Estimates, from a fitted model

# ML-estimated forbidden gap [electron-volts]; ML-estimated Debye temperature [K]; ML-estimated highest phonon frequency [cm⁻¹]
Cs4TaAs3Se7 = 1.57 130 303
BaSbSe2F6 = 3.20 200 529
Ca3S2O0.7Se0.3 = 4.14 410 372
Cu3AsSe0.1S3.9 = 1.29 330 367
KAl0.6Te1.4O6 = 3.01 400 886
K6Be8O11 = 5.61 490 1118
InGdZnO4 = 3.78 400 630
K0.6Cs0.4Cu3S2 = 1.44 240 305
SiMgAs6 (Cmce) = 1.13 290 392
K0.8In0.91Sn0.09Se2 = 2.28 160 250
Y3Ta0.95Nb0.05O7 = 4.39 490 881
LiGaO1.5S0.5 = 4.63 470 672
Cd1.97Mg0.03GeO4 = 3.26 320 782
BaTaAsO2 = 0.77 310 565
Cd3Cl2O2 = 3.27 230 469
Sr3Ir2Se7 (Ccce) = 0.78 200 227
CsHg2GaSe4 = 2.00 140 288
Cr0.9Sr0.1Cl3 = 2.27 240 381
NaEuCr2O8 = 1.97 330 928
Ta0.37Hf0.5S0.63O1.5 = 2.85 340 793
Zr0.99Ni0.01S2 = 1.83 280 332
Cs3Bi1.73Sb0.27Br9 = 2.53 120 199
Cs2NbO11Ta3 = 3.66 340 961
Ba0.5Sr0.5S = 3.96 270 215
Sb2FeO6 = 1.27 510 757
Al0.34In0.66P (P63mc) = 2.18 350 424
Tb0.88Sb1.12Se3 = 0.83 200 213
Li2ZnSe4Pb = 1.36 210 354
NdHO2 = 5.08 360 2364
Hf0.44Zr2.56N4 = 1.64 580 719
HfS1.88Te0.12 = 1.36 230 337
VOF = 1.77 510 623